cubic In4 Ir1 Mg1 (space group Ia-3) was studied in ML-r2SCAN meta-GGA, where its CIELAB lightness equals 80.6. orthorhombic Al2 Ba1 Bi1 Ca3 Zn2 (space group Pmmm) was studied in ML-r2SCAN meta-GGA, where its CIELAB lightness equals 76.5.